# Machine-learning estimates for possibly hypothetical materials (not calculations)

We ran ML-DFT (r2SCAN) on a tantalum disilicide contact on Cd₂SeTe(110) and found that its interfacial energy γ is 1.61 J/m². When CaMg2 on InGaP2(110) is calculated with ML-DFT (r2SCAN), the interfacial energy γ is -1.13 J/m². We ran ML-DFT (r2SCAN) on WIr on InAs(001) and found that its interfacial energy γ is 1.30 J/m². When a HfGa₃ contact on zinc oxide (0001) is calculated with ML-DFT (r2SCAN), the interfacial energy γ is -2.27 J/m².